Q: What does ML-r²SCAN with HSE06 band edges give for NiP in contact with 4H-SiC(0001̄) (remark: this method failed a lab check)?
A: The n-type Schottky barrier height is 1.22 eV.

Q: What does ML-r²SCAN with HSE06 band edges give for Cu₂As in contact with O-terminated diamond(110) (remark: this method failed a lab check)?
A: The n-type Schottky barrier height is 3.47 eV.

Task: estimate the ML-r²SCAN with HSE06 band edges result for RhSb on Ge(111) (remark: this method failed a lab check).
Answer: n-type Schottky barrier height 0.66 eV

Q: What does ML-r²SCAN with HSE06 band edges give for LuSi on O-terminated diamond(110) (remark: this method failed a lab check)?
A: The n-type Schottky barrier height is 2.78 eV.

Task: estimate the ML-r²SCAN with HSE06 band edges result for MgCu2 on Si(110), with segregated Er (remark: this method failed a lab check; 4f levels left out).
Answer: n-type Schottky barrier height 0.44 eV

Q: What does ML-r²SCAN with HSE06 band edges give for Mg₂La in contact with Ge(110) (remark: this method failed a lab check)?
A: The n-type Schottky barrier height is 0.59 eV.

Task: estimate the ML-r²SCAN with HSE06 band edges result for Nb₃Pb in contact with ZnO(101̄0) (remark: this method failed a lab check).
Answer: n-type Schottky barrier height -0.10 eV

Q: What does ML-r²SCAN with HSE06 band edges give for ScGa₂ in contact with Ga₂AsP(001) (remark: this method failed a lab check)?
A: The n-type Schottky barrier height is 0.85 eV.